Q: What does ML-r²SCAN give for AuNi2CuAl3Lu2 (R-3m, #166)?
A: The plasma energy ħω_p is 4.78 eV.

Q: What does ML-r²SCAN give for Al8Ni4Zr (I4/mmm, #139)?
A: The plasma energy ħω_p is 3.92 eV.